{"compound": "Ir3Ge7(100) (Im-3m) grown on NiSi(111) (Pnma)", "method": "ML-r²SCAN+rVV10", "remark": "this method failed a lab check", "work of separation [J/m²]": 2.8}
{"compound": "Fm-3m Ar(100) on Pna21 ZnSiN2(010)", "method": "ML-r²SCAN+rVV10", "remark": "this method failed a lab check", "work of separation [J/m²]": 0.2}
{"compound": "WSi2(001) (I4/mmm) grown on SrIn2P2(0001) (P63/mmc)", "method": "ML-r²SCAN+rVV10", "remark": "this method failed a lab check", "work of separation [J/m²]": 2.1}
{"compound": "I41/amd NbBO4(110) on R-3 ZnGeO3(0001)", "method": "ML-r²SCAN+rVV10", "remark": "this method failed a lab check", "work of separation [J/m²]": 0.4}